# Learned estimates of DFT results for known or invented materials (not calculations)

1. Mg3NbCo8 (space group P3m1), neutral Nb vacancy, Nb-rich: ML-DFT (r2SCAN) change of net moment 1.70 μB
2. AgIr7 (space group Fm-3m): ML-DFT (r2SCAN) permittivity at 633 nm (ε2) 31.3
3. Ce3Y2ScTe6 (space group C2/m): ML-r2SCAN+rVV10 permittivity at 633 nm (ε1) -0.3
4. MgSnCoRu (space group F-43m): ML-DFT (r2SCAN) states at Fermi level 0.306 per eV per atom
5. Cs3K3Cu5Ni4F27 (space group Pmm2): ML-r2SCAN+U states at Fermi level 0.128 per eV per atom
6. Ti16NbCo3C16 (space group C2/m): ML-DFT (r2SCAN) elastic constant (C33) 451 GPa
7. SrAg2Zn (space group R3m): ML-DFT (r2SCAN) sunlight absorbed by an opaque piece 24.8 %
8. ErMg2Sc4Co5Hg12 (space group P4/mmm): ML-DFT (r2SCAN) bulk over shear modulus 2.76
9. PAs2 (space group C2/c), absolute temperature 300 K: ML-DFT (r2SCAN) lattice thermal conductivity (c) 6.5 W/(m K)
10. Pr3Si2O7F3 (space group P21): ML-DFT (r2SCAN) elastic constant (C13) 77 GPa
11. FeNi3P3 (space group Pbam): ML-DFT-PBEsol volume 11.4 Å³/atom
12. rhombohedral Ti5Al2C3(0001)/tetragonal Cu2HgGeS4(110) junction: ML-r2SCAN+rVV10 interface dipole -0.51 eV
13. CrCu6Te2 (space group I4mm): ML-DFT (r2SCAN) mean sound speed 2.15 km/s
14. RbK2AgO2 (space group Pnnm): ML-r2SCAN shifted to the HSE06 gap efficiency of an ideal solar cell 0.5 μm thick by direct absorption 1.1 %
15. In2B3As5 (space group I-4m2): ML-hybrid DFT (HSE06) predicted band gap with spin-orbit coupling 0.94 eV
16. amorphous Ge9Fe6Te85: ML-r2SCAN+rVV10 (remark: a learned potential made the glass) mean coordination 2.6